Output of a DFT surrogate for possibly hypothetical materials (not first-principles results).

Within ML-r²SCAN, Pr₂Sc₂Sn₂N (space group I4/mmm) is found to have a plasma frequency of 2.1 eV.